Learned estimates of DFT results for possibly hypothetical materials

formula & symmetry & functional & remark & result \\
\hline
GaSCl (10-13) surface & #164 & ML-r²SCAN & - & ionization energy 7.21 eV \\
β-In0.5Al1.5O3/β-Ga0.75Al1.25O3 interface grown on β-Al0.25In0.25Ga1.5O3(001) & - & an ML model of a dielectric-dependent hybrid+SOC & this method failed a lab check & conduction-band edge of β-Al1.25Ga0.75O3 above that of β-Al1.5In0.5O3 0.20 eV \\